Machine-learning estimates, not calculations

{"compound": "hexagonal TiSe(101̄0) covered by trigonal ZrTe₂(0001)", "method": "ML-r2SCAN+rVV10", "work of separation per unit area [J/m2]": 0.34}
{"compound": "Cmcm ScGe(010) on Im-3m K(111)", "method": "ML-r2SCAN+rVV10", "work of separation per unit area [J/m2]": 0.6}
{"compound": "Pm-3m PdCu3(100) on Fm-3m LiCl(100)", "method": "ML-r2SCAN+rVV10", "remark": "this method failed a lab check: work of separation", "work of separation per unit area [J/m2]": 0.51}
{"compound": "hexagonal LaCu₂(0001) covered by hexagonal Zr(101̄0)", "method": "ML-r2SCAN+rVV10", "work of separation per unit area [J/m2]": 3.28}
{"compound": "cubic KMgF₃(100) covered by C15 NdMg₂(100)", "method": "ML-r2SCAN+rVV10", "remark": "this method failed a lab check: work of separation", "work of separation per unit area [J/m2]": 0.82}
{"compound": "tetragonal WB(001) covered by cubic YSb(100)", "method": "ML-r2SCAN+rVV10", "work of separation per unit area [J/m2]": 2.08}
{"compound": "Pm-3m RuAl(100) on P42/mnm MoO2(001)", "method": "ML-r2SCAN+rVV10", "work of separation per unit area [J/m2]": 3.17}
{"compound": "cubic NdSe(100) covered by cubic ScAl₃(111)", "method": "ML-r2SCAN+rVV10", "work of separation per unit area [J/m2]": 1.4}
{"compound": "perovskite SrBiO₃(010) covered by cubic BaSnO₃(110)", "method": "ML-r2SCAN+rVV10", "work of separation per unit area [J/m2]": 2.4}
{"compound": "fcc Ag(100) covered by tetragonal ZrS(001)", "method": "ML-r2SCAN+rVV10", "work of separation per unit area [J/m2]": 1}
{"compound": "tetragonal BaTiO₃(100) covered by cubic KTaO₃(110)", "method": "ML-r2SCAN+rVV10", "work of separation per unit area [J/m2]": 1.44}
{"compound": "trigonal Ta₂C(011̄1) covered by tetragonal Cr₅B₃(101)", "method": "ML-r2SCAN+rVV10", "work of separation per unit area [J/m2]": 5.16}